Machine-learning estimates, not calculations

* 4H-SiC (P63mc), V_C defect in the first coordination shell of Mo at a site normally held by C: ML-estimated HSE06 (remark: shallow levels aren't counted) 0/-1 thermodynamic level (from VBM) 2.38 eV
* alpha-Al2O3, 1NN complex of one Ni atom in an interstitial position with substitutional Se on the O site: ML-HSE06 (remark: shallow levels aren't counted) transition level above valence band (+1/0) 4.4 eV
* alpha-quartz SiO2 (P3221), interstitial F paired with a K atom at an interstitial site: ML-predicted HSE06 (remark: shallow levels aren't counted) 0/-2 thermodynamic level (from VBM) 7.41 eV
* Ga2O3 (C2/m), Pd interstitial, q = +2, β-phase: surrogate r2SCAN energy barrier for diffusion (excluding formation) 0.78 eV
* wurtzite GaN, nearest-neighbour configuration of N at a site normally held by Ga and Ca substituting for Ga: surrogate HSE06 (remark: shallow levels aren't counted) -1/-2 thermodynamic level (from VBM) 3.09 eV
* polar orthorhombic HfO2, O-site N with an adjacent O vacancy with charge +1: surrogate r2SCAN hopping barrier for long-range diffusion 1.27 eV
* monoclinic ZrO2 (P21/c), C_Zr-Ca_Zr complex: ML-HSE06 binding energy of the complex formed via C_Zr(-2) + Ca_Zr(-2) → C_Zr–Ca_Zr(-4) -0.11 eV
* TiO2, W on interstitial sites carrying total charge +2, anatase: ML-estimated r2SCAN migration enthalpy 1.72 eV
* zinc-blende GaAs (F-43m), Cl substituting for As next to Zn at a Ga site: ML-predicted HSE06 equilibrium binding energy at mid-gap 1.01 eV
* fluorite CaF2, nearest-neighbor pair of a Be interstitial and Al replacing a Ca atom: surrogate HSE06 complex binding energy with E_F at mid-gap -0.12 eV
* tetragonal SrTiO3, Cd on the Sr site next to a N atom at an interstitial site: surrogate HSE06 binding energy for E_F pinned at mid-gap 0.41 eV
* bixbyite In2O3 (Ia-3), Hf occupying one In site directly beside substitutional Ba on the In site: ML-estimated HSE06 (remark: shallow levels aren't counted) transition level above valence band (+1/0) 0.51 eV
* In0.5Ga0.5As, with In and Ga in alternate (001) planes (the real alloy is mostly random), Mo in place of one In atom beside La on the Ga site: ML-HSE06 defect-pair binding energy for La_Ga(0) + Mo_In(+1) → La_Ga–Mo_In(+1) 0.12 eV
* zircon-type HfSiO4, N interstitial beside substitutional Mg on the Si sublattice: ML-HSE06 (remark: shallow levels aren't counted) ε(-1/-2) − E_V 3.84 eV
* h-BN, I_N substitutional defect adjacent to a single Li interstitial: ML-HSE06 (remark: shallow levels aren't counted) transition level below conduction band (+1/-1) 0.49 eV
* germanium, F_i defect immediately neighbouring one Sn atom in place of a host Ge atom: ML-HSE06 energy gain upon Sn_Ge(0) + F_i(+1) → Sn_Ge–F_i(+1) -0.02 eV